ML estimates for real and hypothetical materials (not first-principles results)

Crystal	Symmetry	Case	Method	Remark	(1+/0) charge transition level above the VBM [eV]
CaSn2F6	P-1	In on the Sn site	ML-r2SCAN+rVV10 with HSE06 band edges	further charges may be stable	1.55
Ca2TaN3	C2/c	Ca self-interstitial	ML-r2SCAN with HSE06 band edges	further charges may be stable	2.63
BPS4	I222	F on the S site	ML-r2SCAN+rVV10 with HSE06 band edges	further charges may be stable	0.98
Ba3P6O6N8	P-3	C on the O site	ML-HSE	further charges may be stable	1.43
ZnInGaO4	R3m	F on O's site	ML-DD-RSH-CAM	further charges may be stable	4.42
CsZnScS3	Cmcm	S on Cs's site	ML-r2SCAN+rVV10 with HSE06 band edges	further charges may be stable	0.77
Ca4ZnTe5	R3m	interstitial Ca	ML-r2SCAN+rVV10 with HSE06 band edges	further charges may be stable	2.19
BaZnAsF	P4/nmm	S on the As site	ML-r2SCAN with HSE06 band edges	further charges may be stable	1.08
MgSnBi2	Pna21	Sn on the Mg site	ML-r2SCAN with HSE06 band edges	further charges may be stable	0.37
Mn3TiO8	P-1	O self-interstitial	ML-r2SCAN with HSE06 band edges	further charges may be stable	1.40
Mg9Cd3In3FeO18	R-3	Sn on the In site	ML-DD-RSH-CAM	further charges may be stable	4.59
Er3CuSnS7	P63	Cr on Er's site	ML-HSE	further charges may be stable; 4f levels left out	0.01
CuInGeSe4	I-4	Al on Ge's site	ML-r2SCAN+rVV10 with HSE06 band edges	further charges may be stable	0.03
BiIn3S4	Cc	interstitial Li	ML-DD-RSH-CAM	further charges may be stable	1.25
In7GaO12	C2/c	F on the O site	ML-r2SCAN with HSE06 band edges	further charges may be stable	2.64
CdSnO3	R3c	vacant Cd site	ML-HSE	further charges may be stable	1.01
C14H20N2O2	P21/c	V on C's site	ML-HSE	further charges may be stable	1.79
GaSm3N4	Pmn21	Sm self-interstitial	ML-r2SCAN with HSE06 band edges	further charges may be stable; 4f levels left out	1.88
TiO2	I41/amd	Ce on Ti's site	ML-HSE	further charges may be stable	0.72
BaGaAlTe4	P4/nbm	K on the Ba site	ML-r2SCAN+rVV10 with HSE06 band edges	further charges may be stable	0.01
PtTh2N2	P-3m1	vacant N site	ML-r2SCAN with HSE06 band edges	further charges may be stable	0.97
trirutile ZnTa2O6	-	W on the Ta site	ML-HSE	further charges may be stable	3.17
Ca5Ga6O14	Cmc21	Li on the Ca site	ML-HSE	further charges may be stable	0.57
BaMo4O8(PO4)2	I-42m	interstitial H	ML-HSE	further charges may be stable	1.81
HgGa4P4Se	R3m	Si on the Ga site	ML-HSE	further charges may be stable	1.62
SrZrO3	Pnma	Li on the Sr site	ML-DD-RSH-CAM	further charges may be stable	1.62
LaCuO2	P63/mmc	Cu self-interstitial	ML-r2SCAN with HSE06 band edges	further charges may be stable	2.69
Ba3Sr3Sb2N2	P63/mmc	Te on Sb's site	ML-HSE	further charges may be stable	1.32
ScNiSb	F-43m	Te on the Sb site	ML-DD-RSH-CAM	further charges may be stable	0.28
CaMg3(CO3)4	R32	Al on Mg's site	ML-r2SCAN with HSE06 band edges	further charges may be stable	5.75
Ba8LiY8Cu7Te24	P-1	Nb on the Cu site	ML-HSE	further charges may be stable	0.82
TlVO(SO4)2	P212121	Cl on O's site	ML-HSE	further charges may be stable	1.41